# Machine-learning estimates for real and hypothetical materials (not simulated directly)

amorphous Si84Y12Sr4 oxide | an ML model of a learned potential | density 2.60 g/cm³
melt-quenched amorphous Si–Y–Al–O–N (28.9 at.% Si, 3.9 at.% Y, 2.5 at.% Al, 59.6 at.% O and 5.2 at.% N) | an ML model of a learned potential | density 2.62 g/cm³
amorphous Al51Mg41Si8 oxide | an ML model of a learned potential | density 2.83 g/cm³
melt-quenched amorphous Al–La–Mg–Si–O (22.8 at.% Al, 8.9 at.% La, 6.1 at.% Mg, 2.8 at.% Si and 59.3 at.% O) | an ML model of a learned potential | density 3.83 g/cm³
melt-quenched amorphous Si–Al–O–N (19.7 at.% Si, 19.7 at.% Al, 43.6 at.% O and 17 at.% N) | an ML model of a learned potential | density 2.76 g/cm³
melt-quenched amorphous GeAsSe (atomic ratio Ge:As:Se = 5:30:65) | an ML model of a learned potential | density 4.17 g/cm³
melt-quenched amorphous Si–Ta–Y–O (29.5 at.% Si, 2.3 at.% Ta, 1.3 at.% Y and 66.8 at.% O) | an ML model of a learned potential | density 2.63 g/cm³
amorphous As51Mg34Ti15 oxide | an ML model of a learned potential | density 3.66 g/cm³